CaBaCuGa (F-43m, #216)
functional: ML-r2SCAN meta-GGA
imaginary part of the dielectric constant due to interband transitions at 1.5 eV: 10.0

Ti8Co3Al4 (P-4m2)
functional: ML-r2SCAN meta-GGA
imaginary part of the dielectric constant due to interband transitions at 1.5 eV: 30.7